Estimates, from a fitted model

For each compound: ML-estimated band gap energy [electronvolts]; ML-estimated volume per atom [Å³/atom]; ML-estimated thermal conductivity [W/(m K)]; ML-estimated formation enthalpy [eV/atom]
Mg₀.₇₆Hg₀.₂₄Te is 1.9 32.8 1.50 -0.8
CdBrF is 4.7 20.4 1.63 -1.7
RbLaGeSe₄ is 2.5 30.7 0.82 -1.4
Cl2Nb4Se4O19 is 3.3 15.44 2.22 -1.7
Li₀.₈₃Ca₀.₁₇Ge₁.₉Al₀.₁N₃ is 3.8 11.67 9.5 -0.57
Zn₀.₃Fe₀.₇SeO₃ is 2.6 13.53 2.59 -1.2
CsCd₂Ga₅Hg₂S₁₂ is 2.8 23.9 0.91 -0.8
Na₄Lu₇Bi₃Se₁₇ is 1.3 25.9 0.96 -1.5
CsNa3S1.95Se0.05 (P-3m1) is 3.2 27.0 1.48 -1.3
Sr₇.₂₀₇Ba₀.₈Ge₂.₀₄₃Bi₇.₉₄₉Se₂₄ is 0.76 28.6 0.436 -1.1
NaCr₄BiO₁₄ is 1.8 14.82 1.46 -1.6
SmTeI (C2/m) is 1.9 38.4 1.19 -1.6
CsNiCl₂.₉Br₀.₁ is 3.4 26.3 0.84 -1.6
Cu₂.₀₃Zn₁.₀₄Ge₀.₃₉₆Te₀.₂₆₄Si₀.₃₁Se₄ is 1.4 21.9 1.75 -0.46
K₃Ta₂As₀.₉₅Bi₀.₀₅S₁₁ is 2.1 24.8 0.91 -0.9
Zn3Fe2SiSe7 is 1.8 22.5 1.98 -0.63
Ga0.95Al0.05Sb is 0.78 28.5 14.8 -0.22
Ho₃LuS₆ is 2.2 22.7 1.70 -2.3
AlCdTe₄Bi is 0.9 32.9 0.53 -0.41
CuHgSe0.7S0.3I is 1.7 27.2 0.484 -0.31
Ca₄As₂Cl₃ is 2.0 26.1 2.27 -2.1
Ca₂FeOs₀.₇W₀.₃O₆ is 1.3 11.49 3.22 -2.4
CaBaSeF is 2.8 25.0 10.1 -2.9
MgCdSi₂As₄ is 1.8 23.3 4.64 -0.29
Cs₀.₉₈K₀.₀₂HS is 4.3 27.0 0.90 -0.9
MgAg₂GeSe₄ is 1.9 25.2 0.51 -0.54
Al₂Ga₃Sb₅ is 1.1 28.6 13.7 -0.25
Rb₂NbAg₀.₈Cu₀.₂Se₄ is 2.1 32.0 0.66 -1.0
RbAgCl₂ is 4.1 27.5 0.57 -1.4
Ca₀.₈₅Na₀.₁₅H₂ is 4.3 12.24 4.53 -0.55
CsScTe₂O₆ is 3.9 18.07 1.23 -2.0
K₄Hg₀.₈₅Be₀.₁₅P₂ is 1.4 35.0 1.23 -0.49